Estimates for ideal, clean interfaces

CsCl-type ThTe (110)/cubic Co2MnSi (110) interface by surrogate r²SCAN+rVV10 -> work of interfacial separation 2.84 J/m²
orthorhombic BaTiO3 (010)/orthorhombic Ag2SO4 (011) interface by surrogate r²SCAN+rVV10 -> work of interfacial separation 1.31 J/m²
cubic TmAu (111)/hexagonal Nb4AlC3 (0001) interface by surrogate r²SCAN+rVV10 -> work of interfacial separation 3.2 J/m²
CsCl-type ThTe (111)/pyrite-type PdSb2 (111) interface by surrogate r²SCAN+rVV10 -> work of interfacial separation 3.07 J/m²
rhombohedral SrSn2As2 (0001)/cubic SrPd2 (111) interface by surrogate r²SCAN+rVV10 -> work of interfacial separation 1.29 J/m²
P63/mmc Mg(0001) on R-3m LaCuO2(11-20) by surrogate r²SCAN+rVV10 (remark: this method failed a lab check: work of separation) -> work of interfacial separation 0.76 J/m²
tetragonal CdGeAs2 (100)/defect chalcopyrite ZnIn2Se4 (100) interface by surrogate r²SCAN+rVV10 -> work of interfacial separation 0.85 J/m²
cubic Laves phase ScNi2 (111)/cubic SrS (100) interface by surrogate r²SCAN+rVV10 (remark: this method failed a lab check: work of separation) -> work of interfacial separation 1.24 J/m²